Surrogate-model predictions

crystal  functional  remark  interfacial work of separation [J/m2]
tetragonal TlInSe2(100) on top of tetragonal BaWO4(101)  estimated r2SCAN+rVV10  -  0.21
Fm-3m ZrB12(100) on Fm-3m NaI(100)  estimated r2SCAN+rVV10  this method failed a lab check: work of separation  0.43
hexagonal LiPd(0001) on top of hexagonal Nb2AlC(10-10)  estimated r2SCAN+rVV10  -  2.54
rhombohedral NiS(11-20) on top of cubic SnTe(100)  estimated r2SCAN+rVV10  this method failed a lab check: work of separation  0.64
cubic Cs2SnCl6(110) on top of tetragonal LaOF(100)  estimated r2SCAN+rVV10  -  0.26
Fd-3m LaNi2(100) on Cmcm ZrSi2(021)  estimated r2SCAN+rVV10  -  3.09
P-6m2 LiPd(10-10) on R32 Ni3S2(10-11)  estimated r2SCAN+rVV10  -  2.28
MAX-phase Ti2GaN(10-10) on top of orthorhombic ScGe(111)  estimated r2SCAN+rVV10  -  1.43